Machine-learning estimates, not calculations

formula & case & method & result \\
\hline
gallium nitride & W atom occupying a Ga lattice site adjacent to a native Ga interstitial & surrogate HSE06 & E$_{bind}$ (energy released on pairing) for W$_\text{Ga}^{•}$ + Ga$_\text{i}^{•}$ ⇌ (W$_\text{Ga}$–Ga$_\text{i}$)$^{••}$ 1 eV \\
gallium arsenide & Nb atom occupying a Ga lattice site adjacent to a W atom occupying a Ga lattice site & ML-estimated HSE06 & E$_{bind}$ (energy released on pairing) for neutral pair from neutral constituents 0.32 eV \\